Estimates from a network trained on simulations for materials that may not exist (not first-principles results):

ML-DFT (r2SCAN) run on AgZn5 in P3121 finished: shear elastic modulus = 49.0 GPa
ML-DFT (r2SCAN) run on La3Se2In3 in No. 189, (10-10) face finished: workfunction = 3.22 eV
ML-DFT (LDA) run on Ga2Nb2W3Zn in No. 123 finished: heat of formation = -0.07 eV/atom
ML-hybrid DFT (HSE06) run on Li4Ca2MgSi2N6 in No. 12, point defect Tb_Mg (remark: further charges may be stable; 4f levels left out) finished: donor level (+/0) above E_v = 3.98 eV